the Si1−xGex (x = 0.0625)/AlxGa1−xAs (x = 0.6875) heterojunction, coherently strained to (001)-oriented Si0.5Ge0.5 was studied in ML-HSE06 + SOC (remark: this method failed a lab check), where its conduction-band edge of the second layer above that of the first layer equals 0.6 eV.